1. LaHf3Ba12 in Immm: ML-DFT-r2SCAN plasma frequency 1.3 eV